Estimates, from a fitted model

For each compound: ML-estimated phononic thermal conductivity [W/(m K)]; ML-estimated bulk modulus [GPa]; ML-estimated heat of formation [eV atom⁻¹]
Cu₃SnSb₇ is 1.92, 58, -0.04
Mn₂Sb₀.₈₆Bi₀.₁₄ [P4/nmm] is 2.29, 54, -0.10
CuPb2N3 is 8.0, 83, 0.45
Li₃SnN₇ is 5.7, 49.0, -0.08
Ba₃Li₉Sb₃Al₂P₄ is 2.28, 39.6, -0.91
As₀.₃₇P₀.₆₃Ga is 31.3, 81, -0.48
EuCd₂Bi₂ is 1.30, 36.7, -0.45
KCaSb is 1.64, 24.8, -0.92
Na₁₂Tb₂Sn₄Te₁₂S₅ is 0.51, 23.4, -0.98
RbCuSe is 2.07, 34.2, -0.80
Li₀.₉₈₅FeP₀.₆As₀.₄ is 6.1, 64, -0.60
As₂Pt₀.₉₉Rh₀.₀₁ is 19.0, 214, -0.61
YbMg₂O₂ is 7.4, 101, -2.53
Ir₃Sb₂ is 4.01, 192, -0.21
TiGeTe₃ is 1.45, 34.1, -0.51
CoSi₀.₉₉Ge₀.₀₁ is 9.8, 210, -0.48